Neural-network predictions (not first-principles results).

- Al4SnSb2Se (space group I-42m): ML-r²SCAN+rVV10 shifted to the HSE06 gap refractive index at long wavelengths 3.2
- Ba5Gd8Zn4O21 (space group I4/m): ML-r²SCAN shifted to the HSE06 gap refractive index at long wavelengths 2.0
- NiFe(NRh)(CN)5 (space group P21): ML-r²SCAN shifted to the HSE06 gap refractive index at long wavelengths 2.1
- Na2LaBiTe4 (space group Cm): ML-r²SCAN+rVV10 shifted to the HSE06 gap refractive index at long wavelengths 3.1
- C13H10Cl2N2O (space group C2/c): ML-r²SCAN+rVV10 shifted to the HSE06 gap refractive index at long wavelengths 1.8
- M-TbTaO4: ML-r²SCAN shifted to the HSE06 gap refractive index at long wavelengths 2.0
- NaMo3O4(PO4)3 (space group Pmmn): ML-r²SCAN+U shifted to the HSE06 gap refractive index at long wavelengths 1.9
- Ce2NiF10·8H2O (space group P21/c): ML-r²SCAN+U shifted to the HSE06 gap refractive index at long wavelengths 1.59
- ScBiS3 (space group P21/m): ML-r²SCAN+rVV10 shifted to the HSE06 gap refractive index at long wavelengths 2.8
- Mn6TeSeO16 (space group C2): ML-r²SCAN+U shifted to the HSE06 gap refractive index at long wavelengths 2.2
- Rb2Pb3S4 (space group C2/m): ML-r²SCAN+rVV10 shifted to the HSE06 gap refractive index at long wavelengths 2.5
- MnCr2TeO8 (space group P-6m2): ML-r²SCAN+U shifted to the HSE06 gap refractive index at long wavelengths 2.5